Rough figures, taken from calculations and perturbed at random

{"formula": "o-hafnium oxide", "sg": "Pca2_1", "case": "fluorine-for-oxygen substitution neighboring an yttrium-for-hafnium substitution", "xc": "approximate HSE06 hybrid DFT", "pair binding energy (energy released on pairing) for neutral defects [eV]": 5.2}
{"formula": "wurtzite AlN", "sg": "P63mc", "case": "Sc on Al's site next to interstitial H", "xc": "approximate HSE06 hybrid DFT", "pair binding energy (energy released on pairing) for (Sc_Al–H_i)^{-} from Sc_Al^{0} + H_i^{-} [eV]": 0.39}
{"formula": "Ge", "sg": "Fd-3m", "case": "Pt migration by the interstitial mechanism, diamond-cubic, charge 0", "xc": "approximate HSE06 hybrid DFT", "barrier to long-range migration in three dimensions [eV]": 0.61}
{"formula": "α-alumina", "case": "nitrogen-for-oxygen substitution neighboring an yttrium-for-aluminum substitution", "xc": "approximate HSE06 hybrid DFT", "remark": "N_O–Y_Al(+4) may not be converged; the host may rearrange around N_O–Y_Al(+4)", "pair binding energy (energy released on pairing) for (N_O–Y_Al)^{4+} from N_O^{3+} + Y_Al^{+} [eV]": 0.66}
{"formula": "rhombohedral lanthanum aluminate", "sg": "R-3c", "case": "fluorine-for-oxygen substitution neighboring a vacant oxygen site", "xc": "approximate HSE06 hybrid DFT", "pair binding energy (energy released on pairing) for (F_O–Va_O)^{2+} from F_O^{+} + Va_O^{+} [eV]": -0.4}
{"formula": "monoclinic zirconia", "sg": "P2_1/c", "case": "calcium-for-zirconium substitution neighboring a silicon-for-zirconium substitution", "xc": "approximate HSE06 hybrid DFT", "remark": "the host may rearrange around Ca_Zr–Si_Zr(0); the host may rearrange around Ca_Zr(0)", "pair binding energy (energy released on pairing) for (Ca_Zr–Si_Zr)^{0} from Ca_Zr^{0} + Si_Zr^{0} [eV]": 1.47}
{"formula": "zinc-blende gallium arsenide", "case": "antisite arsenic on the gallium sublattice neighboring a tellurium-for-arsenic substitution", "xc": "approximate HSE06 hybrid DFT", "remark": "at or just beyond a band edge in HSE06", "(2+/+) defect level above the top of the valence band [eV]": -0.49}
{"formula": "cubic zinc sulfide", "case": "sodium-for-zinc substitution neighboring a vacant zinc site", "xc": "approximate HSE06 hybrid DFT", "remark": "the host may rearrange around Na_Zn–v_Zn(0); Na_Zn–v_Zn can rearrange into a lower defect", "pair binding energy (energy released on pairing) for neutral defects [eV]": 1.66}
{"formula": "gallium phosphide", "sg": "F-43m", "case": "diffusion of interstitial molybdenum, zinc-blende, neutral", "xc": "approximate r2SCAN meta-GGA", "remark": "If the spin changes on the way, to 4 unpaired electrons, the barrier in r2SCAN could be as low as 1.72 eV; If the spin changes on the way, to 4 unpaired electrons, the barrier in HSE06 could be as low as 1.74 eV; If the spin changes on the way, to 2 unpaired electrons, the barrier in r2SCAN in the smaller cell could be as low as 2.10 eV", "barrier to long-range migration in three dimensions [eV]": 2.22}
{"formula": "IGZO", "sg": "P2/m", "case": "nitrogen-for-oxygen substitution, alloy in an ordered configuration", "xc": "approximate HSE06 hybrid DFT", "remark": "N_O(+4) may not be converged", "(4+/0) defect level below the bottom of the conduction band [eV]": 1.34}
{"formula": "wurtzite GaN", "sg": "P63mc", "case": "Al on Ga's site next to Fe on Ga's site", "xc": "approximate HSE06 hybrid DFT", "pair binding energy (energy released on pairing) for neutral defects [eV]": -0.18}
{"formula": "2H-molybdenum disulfide", "sg": "P6_3/mmc", "case": "chlorine-for-sulfur substitution neighboring a phosphorus-for-sulfur substitution", "xc": "approximate HSE06 hybrid DFT", "pair binding energy (energy released on pairing) for neutral defects [eV]": 1.37}
{"formula": "wurtzite zinc oxide", "case": "nitrogen-for-oxygen substitution neighboring a nitrogen-for-oxygen substitution", "xc": "approximate HSE06 hybrid DFT", "pair binding energy (energy released on pairing) for (N_O–N_O)^{2-} from N_O^{-} + N_O^{-} [eV]": -0.13}
{"formula": "hexagonal lanthanum oxide", "sg": "P-3m1", "case": "hafnium-for-lanthanum substitution neighboring the hydrogen interstitial", "xc": "approximate HSE06 hybrid DFT", "remark": "a level of Hf_La(0) may be missing", "pair binding energy (energy released on pairing) for neutral defects [eV]": 3.05}
{"formula": "cuprite cuprous oxide", "case": "nitrogen-for-oxygen substitution neighboring the hydrogen interstitial", "xc": "approximate HSE06 hybrid DFT", "pair binding energy (energy released on pairing) for (N_O–H_i)^{0} from N_O^{-} + H_i^{+} [eV]": 1.79}
{"formula": "zirconium nitride", "sg": "Fm-3m", "case": "diffusion of interstitial helium, rock-salt", "xc": "approximate r2SCAN meta-GGA", "barrier to long-range migration in three dimensions [eV]": 0.29}
{"formula": "BN", "sg": "F-43m", "case": "vacancy of B next to a vacancy of N", "xc": "approximate HSE06 hybrid DFT", "(+/0) defect level above the top of the valence band [eV]": 1.92}
{"formula": "ZB indium phosphide", "case": "antisite phosphorus on the indium sublattice neighboring a sulfur-for-phosphorus substitution", "xc": "approximate HSE06 hybrid DFT", "pair binding energy (energy released on pairing) for n-type limit, E_F = E_c [eV]": 1.09}
{"formula": "SiC", "sg": "F-43m", "case": "Mo migration by the interstitial mechanism, 3C, charge 0", "xc": "approximate r2SCAN meta-GGA", "barrier to long-range migration in three dimensions [eV]": 2.73}
{"formula": "Si2N2O", "sg": "Cmc21", "case": "Al on Si's site next to Al on Si's site", "xc": "approximate HSE06 hybrid DFT", "(-/2-) defect level above the top of the valence band [eV]": 1.48}
{"formula": "rutile germanium dioxide", "case": "aluminum-for-germanium substitution neighboring a nitrogen-for-oxygen substitution", "xc": "approximate HSE06 hybrid DFT", "pair binding energy (energy released on pairing) for (Al_Ge–N_O)^{2-} from Al_Ge^{-} + N_O^{-} [eV]": -0.76}
{"formula": "rock-salt magnesium oxide", "case": "lithium-for-magnesium substitution neighboring a scandium-for-magnesium substitution", "xc": "approximate HSE06 hybrid DFT", "pair binding energy (energy released on pairing) for (Li_Mg–Sc_Mg)^{0} from Li_Mg^{-} + Sc_Mg^{+} [eV]": 0.6}
{"formula": "monoclinic gallium oxide", "case": "calcium-for-gallium substitution neighboring the hydrogen interstitial", "xc": "approximate HSE06 hybrid DFT", "pair binding energy (energy released on pairing) for Fermi level at the host's own trapped hole's level [eV]": -0.04}
{"formula": "BAs", "sg": "F-43m", "case": "Ti migration by the vacancy mechanism, zinc-blende, on B's site, paired with a vacancy of B, charge -2", "xc": "approximate r2SCAN meta-GGA", "remark": "In r2SCAN, at the lowest form, the triplet lies only +0.22 eV from the closed shell before it relaxes, and it has a path only in the smaller cell", "barrier to long-range migration in three dimensions [eV]": 3.95}